## Lu₂NbSi₂Sn₂O₁₁ (I222, #23)
ML-GW (G0W0@r²SCAN) results
predicted energy band gap: 2.21 eV

## BaGeTeO (P4/nmm, #129)
ML-HSEsol results
predicted energy band gap: 0.96 eV

## Li₁₆Ni₈Ge₇PdO₃₂ (R3, #146)
ML-HSE results
predicted energy band gap: 3.39 eV

## RbTlO (P3, #143)
ML-HSE results
predicted energy band gap: 2.18 eV

## BaAcBS₄ (P2₁/m, #11)
ML-HSE results
predicted energy band gap: 3.21 eV

## RbGeP (Cm, #8)
ML-DD-RSH-CAM with spin-orbit coupling results
predicted energy band gap: 2.41 eV

## Sr₂Ac₂CuTi₃O₁₂ (P4/mmm, #123)
ML-HSE results
predicted energy band gap: 2.48 eV

## Ge₃C₃N₈ (Pm, #6)
ML-HSE results
predicted energy band gap: 3.28 eV

## Rb₂NaCuTe₂ (Pccm, #49)
ML-HSE06+D3 results
predicted energy band gap: 2.37 eV

## BaSrF₄ (P4/mmm, #123)
ML-HSE results
predicted energy band gap: 8.48 eV

## K₂NbBiTe₂Br₈O₇ (Cc, #9)
ML-HSE results
predicted energy band gap: 3.05 eV

## C₁₈Li₁₄Bi₂O₅ (P1, #1)
ML-HSE results
predicted energy band gap: 1.38 eV